Please note that all values here are machine-learned estimates of the indicated method's results, not actual calculations or measurements. Some random noise has been added.

Estimated complex binding energy (neutral pair from neutral constituents, positive means attraction) for Au_{Ge}–Sᵢ in diamond-cubic Ge (Fd-3m, No. 227) (ML-estimated HSE06 hybrid DFT): about 0.4 eV.
With the ML-estimated HSE06 hybrid DFT functional, the pairing energy (energy cost of separating the pair) for neutral pair from neutral constituents for the zirconium-scandium pair (Zrᵢ–Scᵢ) in zinc-blende Si₀.₅Ge₀.₅ (chemically ordered alloy) works out to 1.6 eV.
The ML-estimated HSE06 hybrid DFT data give the pair binding energy (neutral defects, energy cost of separating the pair) for a N_Si-Bi_Si pair in silicon (Si) as 1.68 eV.
Question: For a vacancy whose nearest neighbours include two Mg in diamond-cubic Ge (Fd-3m) with the Hf_i defect attached (remark: all defects neutral), what is the incremental interstitial binding energy in ML-estimated HSE06 hybrid DFT? Answer: about 1.9 eV.
Question: For the defect in diamond-cubic Ge (Fd-3m) made by adding the Al_i defect to a vacancy whose nearest neighbours include three B (remark: all defects neutral), what is the stepwise interstitial binding energy in ML-estimated HSE06 hybrid DFT? Answer: about 5.6 eV.
Within ML-estimated HSE06 hybrid DFT, the binding energy (neutral defects, isolated defects minus complex) for O on Si's site next to interstitial Ru in zinc-blende SiGe (F-43m, an ordered alloy) comes to 2.2 eV.
For a system consisting of a Mn interstitial defect next to a W interstitial defect in zinc blende SiGe (#216, compositionally ordered alloy), the ML-estimated HSE06 hybrid DFT pairing energy (neutral defects, isolated defects minus complex) is 0.4 eV.
